These calculated values have been blurred a little, so none is exact

monoclinic HfO2 (P21/c), Nb_Hf-S_O complex by approximate HSE06 (remark: a level of Nb_Hf–S_O may be missing) -> binding energy for all-neutral constituents 0.07 eV